Estimates from a network trained on simulations for materials that may not exist

[ML-r²SCAN+rVV10] Cs2Th2Ag2TeRuS7 (Cmcm): electron band mass = 3 mₑ
[ML-r²SCAN+rVV10] barium hafnium tantalum oxide Ba3HfTa4O15 (Pc): electron band mass = 0.9 mₑ